formula, symmetry, case, method, remark, result
Bi2SiO5(100) (Cmc21) on a CdS(100) (F-43m) substrate, -, -, ML-r²SCAN+rVV10, this method failed a lab check, work of separation W_sep 1.20 J/m^2
amorphous aluminum bismuth oxide (Bi/(Al+Bi) = 0.46), -, -, ML-r²SCAN+rVV10, a learned potential made the glass, modulus of elasticity 78 GPa
rhombohedral La9ScAl4S21, #166, -, ML-r2SCAN, -, conduction-band effective mass 2.56 mₑ
orthorhombic LaCuZn2, #63, -, ML-PBEsol, -, compression modulus 77 GPa
tetragonal strontium zinc tungstate (Sr2ZnWO6), #87, -, ML-r2SCAN, -, high-frequency relative permittivity 4.41
"amorphous Ge–Sb–Te–S (4 at.% Ge, 39 at.% Sb, 55 at.% Te and 2 at.% S)", -, -, an ML model of a learned potential, -, mass per unit volume 5.93 g cm⁻³
Zn0.6875Cd0.3125Se0.8125Te0.1875/In0.25Al0.75As0.5Sb0.5 on InP(001), -, -, ML-HSE06+SOC, this method failed a lab check, valence-band edge of Zn0.6875Cd0.3125Se0.8125Te0.1875 above that of In0.25Al0.75As0.5Sb0.5 -0.82 eV
orthorhombic LaCo2O4, #63, (110)-oriented surface, ML-RPBE, -, DFT (RPBE) adsorption energy for N* 1.49 eV
tetragonal Lu2Th2O5S2, #139, "H interstitial defect (H_i), in the growth that favours it most", ML-r²SCAN with HSE06 band edges, further charges may be stable, defect formation energy E^f for a mid-gap Fermi level 1.53 eV
ZrNiRh2, P4/mmm, -, ML-r²SCAN+rVV10, -, shear elastic modulus 105 GPa
YTe on c-BN(001), -, -, ML-r²SCAN with HSE06 band edges, this method failed a lab check, electron Schottky barrier 3.13 eV
"ZnO(0001)A (P63mc) on an In4Sn3O12(100) (P-1) substrate, fit 2", -, -, ML-r²SCAN+rVV10, this method failed a lab check, work of separation W_sep 2.00 J/m^2
orthorhombic MgTi2N2, #71, (001)-oriented surface, ML-r2SCAN, -, electron work function 2.84 eV
Sc4Pd2Zn3, P-3m1, -, ML-r2SCAN, -, compression modulus 95 GPa
amorphous La0.47Ta0.33Al0.2Ox, -, -, ML-r2SCAN, a learned potential made the glass, static relative permittivity εr 19.6
monoclinic lithium hexatitanate (Li2Ti6O13), #12, Cl-for-O substitution (ClO), ML-r²SCAN with HSE06 band edges, further charges may be stable, E(0/+1) - E_VBM 3.93 eV
orthorhombic W3CP, #63, (010)-oriented surface, ML-r2SCAN, -, electron work function 4.66 eV
amorphous Si0.6Ta0.4Ox, -, -, an ML model of a learned potential, -, mass per unit volume 4.07 g cm⁻³
Bi0.5Y0.5GaO3/SrSnO3 interface (substrate: SrTiO3(001)), -, -, an ML model of a dielectric-dependent hybrid+SOC, this method failed a lab check, valence-band edge of Y0.5Bi0.5GaO3 above that of SrSnO3 1.72 eV
orthorhombic Mn2GeSe4, #40, "Se-on-Ge antisite (SeGe), in the growth that favours it most", ML-r²SCAN+rVV10 with HSE06 band edges, further charges may be stable, defect formation energy E^f for a mid-gap Fermi level 1.89 eV
triclinic K3TbScI6Br3, #2, (11-2)-oriented surface, ML-r²SCAN+rVV10, 4f levels left out, VBM depth below vacuum 6.34 eV
Zr(0001) on SiC(110) (zinc blende structure), -, -, ML-r²SCAN+rVV10, this method failed a lab check, work of separation W_sep 4.13 J/m^2
ZrS3(001) (P21/m) on WS2(0001) (P63/mmc), -, -, ML-r²SCAN+rVV10 with HSE06 band edges, -, valence-band edge of ZrS3 above that of WS2 -1.32 eV
orthorhombic Ta9Nb3AlGa3Te24, #44, -, ML-r²SCAN+rVV10, -, shear elastic modulus 32.8 GPa